Surrogate-model predictions

cubic Mg2Ge(110) grown on cubic LaAlO3(110) by surrogate r²SCAN+rVV10 -> ideal work of separation (W_sep) 1.42 J/m²
orthorhombic RuB2(100) grown on anti-ThCr2Si2-type La2BiO2(103) by surrogate r²SCAN+rVV10 -> ideal work of separation (W_sep) 1.66 J/m²
orthorhombic Ag3Sn(100) grown on trigonal La2O2S(0001) by surrogate r²SCAN+rVV10 (remark: this method failed a lab check: work of separation) -> ideal work of separation (W_sep) 0.6 J/m²
Fd-3m Fe3O4(100) on R-3m Ti8C5(01-12) by surrogate r²SCAN+rVV10 -> ideal work of separation (W_sep) 3.67 J/m²
hexagonal Ru(10-10) grown on tetragonal CdZnTe2(100) [zincblende (110)] by surrogate r²SCAN+rVV10 (remark: this method failed a lab check: work of separation) -> ideal work of separation (W_sep) 2.11 J/m²
hexagonal Dy(0001) grown on orthorhombic Co2Si(001) by surrogate r²SCAN+rVV10 -> ideal work of separation (W_sep) 3.74 J/m²
P-3m1 Ta2C(01-11) on Pm-3m ZrIr3(110) by surrogate r²SCAN+rVV10 -> ideal work of separation (W_sep) 5.59 J/m²
tetragonal MnGa(001) grown on hexagonal WN(10-10) by surrogate r²SCAN+rVV10 -> ideal work of separation (W_sep) 3.86 J/m²
tetragonal CsAgO(110) grown on orthorhombic Rb2ZnCl4(001) by surrogate r²SCAN+rVV10 -> ideal work of separation (W_sep) 0.29 J/m²
cubic SiGe(110) grown on cubic ZnS(100) by surrogate r²SCAN+rVV10 -> ideal work of separation (W_sep) 1.3 J/m²
cubic TiC(100) grown on orthorhombic AlO2H(100) by surrogate r²SCAN+rVV10 (remark: this method failed a lab check: work of separation) -> ideal work of separation (W_sep) 0.44 J/m²
Ni(111)/MnP-structured NiSi(011) interface by surrogate r²SCAN+rVV10 (remark: this method has passed no lab check, and failed one on pairs that react) -> separation work 3.9 J/m²
L12 HfIr3(111) grown on fluorite-type HgF2(110) by surrogate r²SCAN+rVV10 (remark: this method failed a lab check: work of separation) -> ideal work of separation (W_sep) 2.85 J/m²
fcc Ni(111) grown on cubic Ca3SnO(100) by surrogate r²SCAN+rVV10 (remark: this method failed a lab check: work of separation) -> ideal work of separation (W_sep) 1.29 J/m²
tetragonal VNi3(001) grown on orthorhombic KNbO3(100) by surrogate r²SCAN+rVV10 (remark: this method failed a lab check: work of separation) -> ideal work of separation (W_sep) 0.73 J/m²
P42/mnm MoO2(001) on I41md NbAs(001) by surrogate r²SCAN+rVV10 -> ideal work of separation (W_sep) 3.91 J/m²
cubic Co2MnSi(110) grown on B2 ErMg(110) by surrogate r²SCAN+rVV10 -> ideal work of separation (W_sep) 3.22 J/m²
tetragonal Pd4S(001) grown on antiperovskite K3AuO(110) by surrogate r²SCAN+rVV10 (remark: this method failed a lab check: work of separation) -> ideal work of separation (W_sep) 0.78 J/m²
Fm-3m HoS(100) on P4/mmm BaNb7O9(001) by surrogate r²SCAN+rVV10 -> ideal work of separation (W_sep) 1.46 J/m²
hexagonal AuSn(10-11) grown on tetragonal TiAl(110) by surrogate r²SCAN+rVV10 -> ideal work of separation (W_sep) 2.54 J/m²
hexagonal Zr5Si3(10-10) grown on α-CdP2(100) by surrogate r²SCAN+rVV10 (remark: this method failed a lab check: work of separation) -> ideal work of separation (W_sep) 2.16 J/m²
tetragonal CuInS2(110) grown on orthorhombic LaScO3(001) by surrogate r²SCAN+rVV10 -> ideal work of separation (W_sep) 1.31 J/m²
orthorhombic CrB(021) grown on orthorhombic MoP2(021) by surrogate r²SCAN+rVV10 -> ideal work of separation (W_sep) 4.05 J/m²
Pm-3n V3Si(110) on Fd-3m TiW(110) [bcc (110)] by surrogate r²SCAN+rVV10 -> ideal work of separation (W_sep) 5.16 J/m²